* hexagonal CrBa4SbO3 (P-6m2): ML-r²SCAN+rVV10 stiffness coefficient c11 82 GPa
* Y2PtGa3 (Fmmm): ML-DFT (r2SCAN) stiffness coefficient c11 168 GPa
* tetragonal Zn2LaSr3 (P4mm): ML-DFT (r2SCAN) stiffness coefficient c11 44 GPa
* tetragonal RuCoY2 (P4/mmm): ML-DFT (r2SCAN) stiffness coefficient c11 181 GPa